Crystal; Functional; Remark; Result
InAs/InₓAl₁₋ₓSb (x = 0.125) heterojunction grown on AlSb(001); ML-HSE06 + SOC; this method failed a lab check; hole barrier from InAs into In₀.₁₂₅Al₀.₈₇₅Sb -0.2 eV
AlₓGa₁₋ₓP (x = 0.6875)/GaAs₁₋ₓSbₓ (x = 0.8125) heterojunction grown on InP(110); ML-HSE06 + SOC; this method failed a lab check; hole barrier from Al₀.₆₈₇₅Ga₀.₃₁₂₅P into GaAs₀.₁₈₇₅Sb₀.₈₁₂₅ -1.2 eV